Rough figures, taken from calculations and perturbed at random

[approximate HSE06 hybrid DFT] α-Al2O3 in R-3c, Hf on Al's site next to Mg on Al's site: pairing energy (neutral defects, > 0 is attractive) = 6.37 eV
[approximate HSE06 hybrid DFT] CuAu-type InGaAs₂, defect pair of an As-site vacancy and Zn substituting for Ga (V_As–Zn_Ga), ordered alloy phase: pairing energy (Fermi energy at mid-gap, > 0 is attractive) = 1.05 eV
[approximate HSE06 hybrid DFT] zinc-blende SiGe in F-43m, P on Si's site next to interstitial O, an ordered alloy (remark: P_Si–O_i(+1) can rearrange into a lower defect; P_Si(+1) can rearrange into a lower defect): pairing energy (Fermi energy at the valence band edge, > 0 is attractive) = -0.1 eV
[approximate HSE06 hybrid DFT] cubic Sc₂O₃ in #206, defect pair of Zr substituting for Sc and F substituting for O (Zr_Sc–F_O): pairing energy ((F_O-Zr_Sc)²⁺ from F_O¹⁺ + Zr_Sc¹⁺, > 0 is attractive) = -0.87 eV
[approximate HSE06 hybrid DFT] rutile SnO2 in P42/mnm, Nb on Sn's site next to Sb on Sn's site: pairing energy (Fermi energy at the valence band edge, > 0 is attractive) = 0 eV
[approximate HSE06 hybrid DFT] tetragonal SrTiO₃, defect pair of the H interstitial and a Ti-site vacancy (Hᵢ–V_Ti) (remark: sensitive to the host's soft mode; the perfect host can distort, which the reference lacks; the host may rearrange around v_Ti–H_i(+1); the host may rearrange around v_Ti(0); v_Ti can rearrange into a lower defect): pairing energy (Fermi level at the host's own trapped hole's level, > 0 is attractive) = 0.73 eV
[approximate HSE06 hybrid DFT] 2H-WSe2 in P63/mmc, interstitial H next to interstitial H: pairing energy (neutral defects, > 0 is attractive) = 1.96 eV
[approximate HSE06 hybrid DFT] CaF2 in Fm-3m, O on F's site next to a vacancy of Ca (remark: O_F–v_Ca can rearrange into a lower defect; the host may rearrange around O_F(+1); the host may rearrange around v_Ca(+1); a lower state of v_Ca(+1) may be missing): pairing energy ((O_F-V_Ca)²⁺ from O_F¹⁺ + V_Ca¹⁺, > 0 is attractive) = 2.24 eV